Rough figures, taken from calculations and perturbed at random.

In this work, the barrier height for electrons going from In0.3125Al0.625Ga0.0625As0.0625P0.9375 to GaAs for In0.3125Al0.625Ga0.0625As0.0625P0.9375/GaAs on GaAs(001) at the approximate HSE06+SOC level is about 0.0 eV.
The approximate HSE06+SOC number for the barrier height for electrons going from AlN to In0.1875Al0.5Ga0.3125N of an AlN/In0.1875Al0.5Ga0.3125N heterostructure on a (0001) GaN substrate is -1.46 eV.
Note that the approximate HSE06+SOC barrier height for electrons going from In0.4375Ga0.5625Sb to In0.3125Al0.6875Sb for an InxGa1−xSb (x = 0.4375)/InxAl1−xSb (x = 0.3125) heterostructure on a (001) In0.4375Ga0.5625Sb substrate is 0.8 eV.
If you need the barrier height for electrons going from In0.3125Ga0.6875As0.75P0.25 to Ge for an In0.3125Ga0.6875As0.75P0.25/Ge heterostructure on a (110) GaAs substrate (remark: this method failed a lab check: barrier for electrons), approximate HSE06+SOC gives -0.02 eV.
The approximate HSE06+SOC value of the barrier height for electrons going from GaAs0.5P0.5 to Al0.1875Ga0.8125As0.0625P0.9375 for GaAs0.5P0.5/Al0.1875Ga0.8125As0.0625P0.9375 on GaP0.9375Sb0.0625(001) is -0.19 eV.
In this work, the barrier height for electrons going from SrTiO3 to PbHf0.5Ti0.5O3 for a SrTiO3/PbHfxTi1−xO3 (x = 0.5) heterostructure on a (001) SrTiO3 substrate (remark: this method failed a lab check: barrier for electrons) at the approximate dielectric-dependent hybrid+SOC level is 0.7 eV.
For a Cd0.3125Mg0.6875S0.0625Se0.9375/Cd0.5Mg0.5S0.4375Se0.5625 heterostructure on a (001) InP substrate, we find the approximate HSE06+SOC barrier height for electrons going from Cd0.3125Mg0.6875S0.0625Se0.9375 to Cd0.5Mg0.5S0.4375Se0.5625 to be -0.3 eV.
For a ZnSe1−xTex (x = 0.75)/ZnS1−xTex (x = 0.875) heterostructure on a (001) GaSb substrate, the approximate HSE06+SOC barrier height for electrons going from ZnSe0.25Te0.75 to ZnS0.125Te0.875 is -0.20 eV.
Turning to Hg0.3125Mg0.6875S0.3125Se0.6875/Hg0.375Zn0.625Se on InP(001), the approximate HSE06+SOC barrier height for electrons going from Hg0.3125Mg0.6875S0.3125Se0.6875 to Hg0.375Zn0.625Se amounts to -0.34 eV.
The short answer is that the approximate dielectric-dependent hybrid+SOC barrier height for electrons going from PbZrO3 to BaGeO3 for a PbZrO3/BaGeO3 heterostructure on a (001) NdScO3 substrate (remark: this method failed a lab check: barrier for electrons) is about -2.0 eV.
